Estimated by a model fitted to DFT

## monoclinic ZrO2, single Na interstitial and interstitial N side by side
estimated HSE06 results
charge-conserving binding energy for N_i(+1) + Na_i(+1) → N_i–Na_i(+2): 0.08 eV

## monoclinic HfO2 (space group P21/c), complex of the N_i defect and an empty Hf lattice site at nearest-neighbour separation
ML-predicted HSE06 results
remark: shallow levels aren't counted
-2/-3 level below the conduction band minimum: 2.36 eV